Surrogate-model predictions

Calculations on the phosphorus-vacancy pair (P$_\text{O}$–v$_\text{Hf}$) in monoclinic HfO$_{2}$ in P2$_{1}$/c with surrogate HSE06 hybrid DFT yield a binding energy E$_{b}$ (P$_\text{O}^{3+}$ + v$_\text{Hf}^{2-}$ ⇌ (P$_\text{O}$-v$_\text{Hf}$)$^{1+}$, isolated defects minus complex) of 7.21 eV.